{"formula": "Ti3InN (100) on a LaGa2 (10-12) substrate, coincidence cell 4", "xc": "ML-r²SCAN+rVV10", "remark": "this method failed a lab check", "work of separation per unit area [J m⁻²]": 2.52}
{"formula": "Ta3GaCo", "sg": "Cmcm", "xc": "ML-r²SCAN", "intraband plasma frequency [eV]": 2.96}
{"formula": "Td-FeTe2/ML Bi2Te3", "xc": "ML-r²SCAN+rVV10 with HSE06 band edges", "remark": "this method failed a lab check", "electron Schottky barrier [eV]": -0.34}
{"formula": "Im-3m Li(110) on P-4m2 CdZnTe2(100) [zincblende (110)], fit 4", "xc": "ML-r²SCAN+rVV10", "remark": "this method failed a lab check", "work of separation per unit area [J m⁻²]": 1.26}